Output of a DFT surrogate for real and hypothetical materials (not calculations):

ML-r²SCAN gives Au6Zn2Ga3 (R-3m) an interband ε_2 at 1 eV of 51.0.

ML-r²SCAN predicts that V8Ga5GeAs2C4 (P-6m2) has a small-sphere absorption in water over the 400–700 nm range of 12.0 μm²/μm³.

ML-r2SCAN with HSE06 band edges gives a F(Se) center in Ag3AsSe4 (Pmn2_1) (in the growth limit that most favours this defect) (remark: further charges may be stable) a defect formation energy at the valence band maximum (q = +1) of 0.56 eV.

ML-r²SCAN gives La6Y3Ag3Se5S10 (Imm2) an elastic stiffness constant C11 of 120 GPa.